ML-r2SCAN with HSE06 band edges gives a vanadium substitutional on tungsten in monoclinic O4Rb2W in C2/m (in the growth that favours it most) (remark: further charges may be stable) a formation energy with Fermi level in mid gap of 0.5 eV.
ML-r2SCAN with HSE06 band edges gives the Ho_Hg defect in orthorhombic F6HgNa2 in Pnnm (in the growth that favours it most) (remark: further charges may be stable) a formation energy with Fermi level in mid gap of 1.2 eV.
ML-r2SCAN with HSE06 band edges predicts that the S_P defect in triclinic MnP4 in P-1 (in the growth that favours it most) (remark: further charges may be stable) has a formation energy with Fermi level in mid gap of 1.0 eV.
ML-r2SCAN with HSE06 band edges gives the Rb_Mg defect in tetragonal MgRb2SnTe4 in I-42m (in the growth that favours it most) (remark: further charges may be stable) a formation energy with Fermi level in mid gap of 1.6 eV.
an ML model of the study of a defect (r2SCAN, against HSE06's band edges, with one trapped carrier's self-interaction removed) predicts that the Ga_Ti defect in tetragonal O4Sr2Ti in I4/mmm (remark: further charges may be stable) has a defect's formation energy in mid-gap, under the growth that favours it of -0.2 eV.
ML-r2SCAN with HSE06 band edges predicts that the Sc_Mg defect in pyrope (Al2Mg3O12Si3) (in the growth that favours it most) (remark: further charges may be stable) has a formation energy with Fermi level in mid gap of -0.6 eV.
ML-r2SCAN+rVV10 with HSE06 band edges predicts that Mg on Cd's site in CsCdBr3 in P63/mmc (in the growth that favours it most) (remark: further charges may be stable) has a formation energy with Fermi level in mid gap of 0.1 eV.
ML-r2SCAN with HSE06 band edges predicts that the Gd_Ti defect in triclinic O12Pb4TiZr3 in P1 (in the growth that favours it most) (remark: further charges may be stable) has a formation energy with Fermi level in mid gap of -0.1 eV.
ML-r2SCAN with HSE06 band edges gives the H_i defect in monoclinic Ba8In8O19 in Cm (in the growth that favours it most) (remark: further charges may be stable) a formation energy with Fermi level in mid gap of 0.1 eV.
ML-r2SCAN with HSE06 band edges predicts that the V_Hf defect in tetragonal Hf2O5Sc2Se2 in I4/mmm (in the growth that favours it most) (remark: further charges may be stable) has a formation energy with Fermi level in mid gap of 3.3 eV.
ML-r2SCAN with HSE06 band edges predicts that O vacancy in Fe6Ta4O19 in P-31m (in the growth that favours it most) (remark: further charges may be stable) has a formation energy with Fermi level in mid gap of 0.8 eV.
ML-r2SCAN with HSE06 band edges gives the N_O defect in hexagonal Ba2Ge2O12SeTe in P63 (in the growth that favours it most) (remark: further charges may be stable) a formation energy with Fermi level in mid gap of 4.5 eV.
an ML model of the study of a defect (r2SCAN+rVV10, against HSE06's band edges) gives the H_i defect in rhombohedral AlSbTeZn in R3m (remark: further charges may be stable) a defect's formation energy in mid-gap, under the growth that favours it of 1.7 eV.
an ML model of the study of a defect (r2SCAN, against HSE06's band edges) predicts that the Al_i defect in monoclinic MgO3Si in P21/c (remark: further charges may be stable) has a defect's formation energy in mid-gap, under the growth that favours it of 2.6 eV.
ML-r2SCAN+rVV10 with HSE06 band edges gives Ti on Ge's site in GeNBr in Pca21 (in the growth that favours it most) (remark: further charges may be stable) a formation energy with Fermi level in mid gap of 0.9 eV.
ML-r2SCAN with HSE06 band edges gives the C_O defect in triclinic BH3O3 in P-1 (in the growth that favours it most) (remark: further charges may be stable) a formation energy with Fermi level in mid gap of 4.4 eV.